Surrogate-model predictions

rhombohedral BiI3 (0001)/trigonal SrMg2N2 (0001) junction by ML-r2SCAN+rVV10 => W_sep 0.38 J/m2
tetragonal NbPd3 (001)/tetragonal PbClF (001) junction by ML-r2SCAN+rVV10 (remark: this method failed a lab check: work of separation) => W_sep 1.4 J/m2
F-43m ZnSe(110) on P4/nmm LaOCl(001) by ML-r2SCAN+rVV10 => W_sep 0.21 J/m2
bcc Cr (100)/bcc Ra (110) junction by ML-r2SCAN+rVV10 => W_sep 1.17 J/m2